A fitted model's guesses for materials that may not exist.

* Ni$_{3}$SnO$_{5}$ (P$\bar{3}$1m): ML-r2SCAN+U and HSE06 low-frequency dielectric constant 10
* ZnTiSiO5 (C2/c): ML-r2SCAN low-frequency dielectric constant 56
* double perovskite strontium gadolinium tantalate: ML-r2SCAN low-frequency dielectric constant 30
* Mg3Ni3P4O16 (P-1): ML-r2SCAN and HSE06 low-frequency dielectric constant 7
* Na$_{10}$B$_{14}$S$_{25}$Cl$_{2}$ (F23): ML-r2SCAN low-frequency dielectric constant 8
* CaCoHgF$_{7}$ (Cc): ML-r2SCAN+U and HSE06 low-frequency dielectric constant 9
* SiSb$_{2}$O$_{5}$ (Pnma): ML-r2SCAN+U and PBEsol+U low-frequency dielectric constant 11
* Mn$_{6}$Fe$_{17}$O$_{32}$ (P$\bar{1}$): ML-r2SCAN+U and HSE06 low-frequency dielectric constant 16
* Ca$_{4}$TaNbGaRhO$_{12}$ (R3m): ML-r2SCAN+U and HSE06 low-frequency dielectric constant 30
* LiTiIO$_{6}$ (P312): ML-HSE06 low-frequency dielectric constant 17
* Ag3In2AlO6 (C2/m): ML-r2SCANh low-frequency dielectric constant 9
* pyrochlore Nd$_{2}$Tc$_{2}$O$_{7}$: ML-r2SCAN low-frequency dielectric constant 21
* CuAl$_{4}$O$_{8}$H$_{3}$ (R$\bar{3}$m): ML-r2SCAN low-frequency dielectric constant 12
* Ga$_{9}$Mo$_{5}$P$_{2}$O$_{28}$ (P2$_{1}$): ML-r2SCAN+U and HSE06 low-frequency dielectric constant 12
* Ag$_{3}$CrO$_{4}$I (P1): ML-r2SCAN low-frequency dielectric constant 11
* NaC$_{4}$N$_{2}$H$_{4}$Cl$_{3}$ (C2/c): ML-r2SCAN and r2SCAN+rVV10 low-frequency dielectric constant 4.5
* digallium tritelluride (Ga$_{2}$Te$_{3}$) (Cc): ML-r2SCANh low-frequency dielectric constant 12
* Ni$_{2}$MnTi$_{2}$O$_{8}$ (Pmn2$_{1}$): ML-r2SCAN+U, with HSE06's ε∞ low-frequency dielectric constant 18
* NaLiRe$_{2}$S$_{4}$O$_{4}$ (P$\bar{1}$): ML-r2SCANh low-frequency dielectric constant 6.5
* NaH$_{2}$S$_{3}$ (P1): ML-HSEsol low-frequency dielectric constant 5.6
* olivine-type sodium lutetium germanate: ML-r2SCAN low-frequency dielectric constant 8
* Tb(TeO$_{3}$)F (P2$_{1}$/m): ML-HSE06 low-frequency dielectric constant 9
* Rb$_{2}$NiPt$_{2}$O$_{6}$ (C2/m): ML-r2SCAN+U and HSE06 low-frequency dielectric constant 8
* K$_{2}$CoV$_{2}$O$_{7}$ (P$\bar{4}$2$_{1}$m): ML-r2SCAN+U and HSE06 low-frequency dielectric constant 7
* RbYSe$_{2}$ (R$\bar{3}$m): ML-r2SCAN and r2SCAN+rVV10 low-frequency dielectric constant 11
* Sn2B2O7 (Pnma): ML-r2SCAN low-frequency dielectric constant 9
* Hf$_{7}$Ti$_{8}$Ge$_{7}$O$_{44}$ (P$\bar{1}$): ML-r2SCAN low-frequency dielectric constant 29
* K2NiP2 (P4122): ML-r2SCAN and r2SCAN+rVV10 low-frequency dielectric constant 11
* LaInO3 (Pnma): ML-r2SCANh low-frequency dielectric constant 24
* Sr4Mg(CN2)4F2 (P21/c): ML-r2SCAN low-frequency dielectric constant 10
* Li$_{5}$PaS$_{5}$ (C2/m): ML-r2SCAN and PBEsol+U low-frequency dielectric constant 16
* C$_{7}$H$_{5}$ON (P$\bar{3}$): ML-r2SCAN low-frequency dielectric constant 4.0